Estimated by a model fitted to DFT

Within ML-r²SCAN+rVV10, I4/m Nb5Se4(100) on P-3m1 La2O3(0001) (remark: this method failed a lab check: work of separation) is found to have a work of separation of 0.8 J/m².